{"formula": "ReSi on a GaSb (100) substrate", "xc": "ML-r2SCAN", "interface energy [J/m²]": 1.52}
{"formula": "Ag on a GaN (000-1) substrate", "xc": "ML-r2SCAN", "interface energy [J/m²]": 1.67}
{"formula": "Be5Au on BP(001)", "xc": "ML-r2SCAN", "interface energy [J/m²]": 1.21}
{"formula": "V3Si on GaSb(001)", "xc": "ML-r2SCAN", "interface energy [J/m²]": 1.18}
{"formula": "WGe2 on a Si (100) substrate, with segregated Y", "xc": "ML-r2SCAN", "interface energy [J/m²]": 0.72}
{"formula": "MgAg on a Si (100) substrate, with segregated H", "xc": "ML-r2SCAN", "interface energy [J/m²]": 0.83}
{"formula": "PdSb2 on an InP (110) substrate", "xc": "ML-r2SCAN", "interface energy [J/m²]": 0.82}
{"formula": "Ti2Pd3 on SiGe(001)", "xc": "ML-r2SCAN", "interface energy [J/m²]": 0.12}
{"formula": "MgRh on a Si (110) substrate", "xc": "ML-r2SCAN", "interface energy [J/m²]": -0.97}
{"formula": "RhIn on a CdZnTe2 (001) substrate", "xc": "ML-r2SCAN", "interface energy [J/m²]": 0.76}
{"formula": "AuGa2 on AlGaN2(10-10)", "xc": "ML-r2SCAN", "interface energy [J/m²]": 1.37}
{"formula": "Lu on a H-terminated diamond (111) substrate", "xc": "ML-r2SCAN", "interface energy [J/m²]": 0.15}